| compound | symmetry | case | theory | remark | result |
|---|---|---|---|---|---|
| 2L-NiS$_{2}$Cl$_{2}$ | - | - | ML-r2SCAN+rVV10 | this method failed a lab check | work of separation 0.24 J/m² |
| monoclinic Cd$_{7}$Cs$_{8}$Hg$_{3}$Se$_{4}$Te$_{14}$ | C2/c | - | ML-r2SCAN and r2SCAN+rVV10 | - | static dielectric constant 12 |
| crystalline HfTi/amorphous HfSiO$_{4}$, with 7 interfacial O atoms per nm² | - | - | ML-r²SCAN | a learned potential made the glass; this method failed a lab check | effective work function 3.9 eV |
| amorphous Zr$_{0.9}$Al$_{0.1}$O$_{1.95}$/InGaAs$_{2}$ gate stack | - | - | ML-r2SCAN with hybrid band edges | a learned potential made the glass; this method failed a lab check | electron barrier 2.4 eV |
| KBaBi | F-43m | interstitial K, in the growth that favours it most | ML-r2SCAN with HSE06 band edges | further charges may be stable | formation energy with Fermi level in mid gap -0.1 eV |
| Zn8Cr7MoO16 | P1 | - | ML-r²SCAN | - | shear modulus 44 GPa |
| NaNdBi | P63mc | - | ML-r2SCAN+rVV10 | 4f levels left out | estimated band gap 0.0 eV |
| orthorhombic F$_{5}$O$_{3}$Pd$_{4}$ | Cmcm | - | ML-r2SCAN+U | - | bulk modulus 128 GPa |
| hexagonal IrRhTi | P6$_{3}$/mmc | - | ML-r²SCAN | - | plasma frequency 4.2 eV |
| rhombohedral CuPt$_{2}$Sc$_{4}$Zn(10$\bar{1}$1) | R$\bar{3}$m | - | ML-r²SCAN | - | surface energy 1.5 J/m² |
| CuCo5Se8 | F-43m | - | ML-r²SCAN | - | plasma frequency 1.8 eV |
| tetragonal CdGeSe$_{3}$(1 0 0) | I$\bar{4}$2d | - | ML-r2SCAN+rVV10 | - | surface energy 0.5 J/m² |
| tetragonal Mg | I4/mmm | isolated Cu solute atom | ML-r²SCAN | - | heat of solution from its element 0.3 eV |
| Mg2SeS | Pna21 | (100) surface | ML-r²SCAN | - | surface energy 0.5 J/m² |
| film of CuAu(101) on Zr-ended SrZrO$_{3}$(101) | - | - | ML-r2SCAN+rVV10 with HSE06 band edges | - | electron barrier 2.3 eV |
| Si0.15625Ge0.84375/Ge0.96875Sn0.03125 on Al0.9375Ga0.0625As(001) | - | - | ML-HSE06 + spin-orbit coupling | this method failed a lab check | electron barrier from the first layer into the second -0.1 eV |
| film of Sn(100) on BaSO$_{4}$(100) | - | - | ML-r2SCAN+rVV10 with HSE06 band edges | - | electron barrier 3.2 eV |
| monoclinic As$_{2}$Se$_{7}$Sr$_{10}$ | C2/m | - | ML-r²SCAN | - | formation energy -2.1 eV per atom |
| a-Si$_{0.65}$Al$_{0.22}$Ba$_{0.13}$O$_{x}$ | - | - | ML-r2SCAN with HSE06's shift | a learned potential made the glass; this method failed a lab check | estimated Tauc gap 6.6 eV |
| cubic CaF$_{2}$(110)/rhombohedral Ba$_{3}$Nb$_{2}$O$_{8}$(01$\bar{1}$2) junction | - | - | ML-r2SCAN+rVV10 | this method failed a lab check | work of separation 1.0 J/m² |
| film of CuAu(101) on LaAlO$_{3}$(10$\bar{1}$4) | - | - | ML-r2SCAN+rVV10 | this method failed a lab check | work of separation 1.0 J/m² |
| amorphous silicon zirconium oxynitride (Si$_{0.83}$Zr$_{0.17}$O$_{0.528}$N$_{0.981}$) | - | - | ML-r2SCAN with HSE06's shift | a learned potential made the glass; this method failed a lab check | estimated Tauc gap 3.6 eV |
| tetragonal Au$_{2}$CaHfY | I$\bar{4}$m2 | - | ML-r²SCAN | - | estimated band gap 0.0 eV |
| orthorhombic SrH$_{2}$(100)/tetragonal CuGaS$_{2}$(110) heterointerface | - | - | ML-r2SCAN+rVV10 with HSE06 band edges | - | valence offset (film less substrate) -1.3 eV |